Estimated by a model fitted to DFT

crystal & symmetry & system & functional & remark & result \\
\hline
alpha-quartz SiO2 & P3221 & Te on O's site next to a vacancy of Si & surrogate HSE06 hybrid DFT & shallow levels aren't counted & (2−/−) defect level below the bottom of the conduction band 2.12 eV \\
bixbyite In2O3 & Ia-3, no. 206 & N_O-Sc_In pair & ML-HSE06 hybrid DFT & shallow levels aren't counted & (+/2+) defect level below the bottom of the conduction band 0.92 eV \\
monoclinic HfO2 & - & K_Hf-S_O pair & ML-HSE06 hybrid DFT & shallow levels aren't counted & (+/3+) defect level below the bottom of the conduction band 4.01 eV \\
corundum (Al2O3) & - & Be_Al-C_Al pair & ML-predicted HSE06 hybrid DFT & shallow levels aren't counted & (5−/4−) defect level below the bottom of the conduction band 0.4 eV \\